These calculated values have been blurred a little, so none is exact.

Using approximate r2SCAN, we find that the ΔE$_{seg}$ (GaAs bulk → interface) for the AlAs/GaAs(001) heterostructure with an interfacial As atom replaced by Te (1.56×10¹⁴ per cm²) is 0.1 eV.
We consider the S-doped Cu Σ5(210) GB (interstitial site 1), for which the approximate LDA (Quantum ESPRESSO, on a learned potential's structure, mesh ang: 48) segregation energy normalized by the number of defects is -0.92 eV.
Approximate r2SCAN+rVV10 with HSE06 band edges predicts the n-type SBH for the rutile-type GeO$_2$ (101)–Sb (0001) interface to be 0.42 eV.
For a MoS$_2$/ZrS$_3$ heterobilayer (remark: this method failed a lab check: barrier for holes), approximate r2SCAN+rVV10 with HSE06 band edges gives the valence band step from MoS$_2$ to ZrS$_3$ as 0.34 eV.
Our approximate HSE06 + spin-orbit coupling estimate of the E$_{seg}$ relative to the bulk for Sb for Si in plane 3 (site 1, with 4 Si as neighbours) at a contact of amorphous Co0.50Si0.50 on Si, sample 2 is -1.0 eV.
The entry for a SiH/SnSe$_2$ heterobilayer (remark: unreliable, as it has next to no gap) records the approximate r2SCAN+rVV10 with HSE06 band edges conduction band step from SnSe$_2$ to SiH as about 2.4 eV.
The value we adopt for the approximate r2SCAN ΔE$_{seg}$ (Si$_{0.5}$Ge$_{0.5}$ bulk → interface) of P in place of Ge or Si at the interface of Si0.5Ge0.5 on Si(001) (0.84×10¹⁴ per cm²) (remark: the alloy is an ordered stand-in) is -0.1 eV.
The approximate PBE0 result for the charge-state transition level (3-/2-) referenced to the VBM of O-site N next to Al-site C in corundum (Al$_2$O$_3$) is 7.7 eV.
If you need the conduction band step from Mo$_{0.5}$W$_{0.5}$Se$_2$ to MgI$_2$ for a MgI$_2$/Mo$_{0.5}$W$_{0.5}$Se$_2$ heterobilayer, approximate r2SCAN+rVV10 with HSE06 band edges gives 1.23 eV.
With approximate r2SCAN, the ΔE relative to the closest pair (lowest found, q = -1, d = 4.0 Å) for an Y-site vacancy next to an O-site vacancy in cubic Y$_2$O$_3$ is 1.77 eV.
If approximate r2SCAN is used for Ta3Os on amorphous Al2O3 (remark: a learned potential made the glass), the resulting work of adhesion W$_{ad}$ for rigid separation is about 2.93 J/m2.
Our approximate r2SCAN estimate of the ΔE$_{seg}$ (In$_{0.5}$Ga$_{0.5}$As bulk → interface) for a substitutional B impurity (Ga or In site) at the In$_{0.5}$Ga$_{0.5}$As/InP(001) interface (1.43×10¹⁴ per cm²) is about -0.24 eV.
For a substitutional Se atom next to a substitutional Se atom in c-Si, the association energy for (Se$_{\mathrm{Si}}$-Se$_{\mathrm{Si}}$)[1+] formed from Se$_{\mathrm{Si}}$[0] + Se$_{\mathrm{Si}}$[1+] (positive if bound) expected from approximate r2SCAN is about 1.54 eV.
According to approximate PBE0, the charge-state transition level (1+/2+) referenced to the VBM for F on O's site next to Ti on Ga's site in β-Ga2O3 (C2/m) equals 3.32 eV.
The predicted association energy for neutral pair from neutral constituents (positive if bound) for Si-site vanadium next to Si-site Ga in 4H-SiC (P6$_3$mc, #186), using approximate HSE06, is 1.45 eV.
The approximate HSE06 + spin-orbit coupling data give the ΔΦ$_{Bn}$ for substitutional Se on Si site 1 (1 Ge and 3 Si neighbors) in layer 4 of the a-Ti$_{0.33}$(Si,Ge)0.67/Si$_{0.5}$Ge$_{0.5}$ interface (sample 4) as -0.3 eV.
Our approximate r2SCAN+rVV10 with HSE06 band edges estimate of the conduction band step from ZrNBr to TiNBr for a TiNBr/ZrNBr heterobilayer is about -1.10 eV.
